Li6Ce2UN6 (space group P-31m) by ML-r²SCAN -> interband ε2 (5 eV) 5.75
Pd3ZnCa4Cs3 (space group No. 2) by ML-r²SCAN -> interband ε2 (5 eV) 2.02
Au11Pd14SnZn4Mg21 (space group No. 10) by ML-r²SCAN -> interband ε2 (5 eV) 4.21
Co4Cu3Si3Rh2 (space group No. 13) by ML-r²SCAN -> interband ε2 (5 eV) 8.19
Al5RhCo2Ti2 (space group No. 127) by ML-r²SCAN -> interband ε2 (5 eV) 9.8
SrNiF3 (space group I4mm) by ML-r²SCAN -> interband ε2 (5 eV) 0.482
Sn2Ni2TiMg (space group No. 160) by ML-r²SCAN -> interband ε2 (5 eV) 8.02
ZrY3As4 (space group No. 65) by ML-r²SCAN -> interband ε2 (5 eV) 9.8
Mn3Al6B10Mo6W3 (space group No. 140) by ML-r²SCAN -> interband ε2 (5 eV) 12.3
IrNi6I (space group No. 187) by ML-r²SCAN -> interband ε2 (5 eV) 5.98
Pt6MgSc (space group No. 123) by ML-r²SCAN -> interband ε2 (5 eV) 7.33
Sr7Cu (space group No. 187) by ML-r²SCAN -> interband ε2 (5 eV) 1.38